The numbers that follow are not calculations or measurements: all are machine-learned estimates of what the specified method would give. Some random noise has been added.

Q: What is the ML-predicted r2SCAN+rVV10 relaxed adhesion energy (work per area to split the interface, minimized over which surface keeps the impurity) for aluminium diboride-type ScB2(10-11) covered first with Cl at an areal density of 3.6 nm^-2 and then with In(101) (remark: this method has passed no lab check, and failed one on pairs that react)? A: 0.87 J/m2.
With ML-predicted HSE06, the interstitial trapping energy (energy before capture minus energy after, neutral charge states throughout) for a cluster of three Be substituted next to a vacancy in Si with the Ta_i defect attached is 2.6 eV.
We consider a complex of interstitial Al and the C_Al substitutional defect at nearest-neighbour separation in α-Al2O3 (remark: all defects neutral), for which the ML-predicted HSE06 pair binding energy is about 4.23 eV.
The table lists the ML-predicted HSE06 pair binding energy for one Al atom in place of a host Zn atom in the first coordination shell of a single O interstitial in wurtzite ZnO (remark: all defects neutral) as 1.3 eV.
For the Sn-on-Si substitution sitting between the Nb (bcc) film and the Si(110) surface (remark: an idealized interface), the ML-predicted r2SCAN segregation energy (energy change on moving the dopant from inside the semiconductor to its most stable interface site) is about -0.7 eV.
The entry for the first-neighbour pair formed by substitutional Br on the O site and Sb at a site normally held by O in LaAlO3 records the ML-predicted HSE06 neutral-pair binding energy (positive when the pair is more stable than its separate neutral parts) as 3.6 eV.
In the ML-predicted HSE06 description of the Fe interstitial and Sb on the Ga sublattice in adjacent positions in the wurtzite GaN lattice, the complex binding energy (sum of the two neutral formation energies minus that of the neutral pair) is about 0.4 eV.
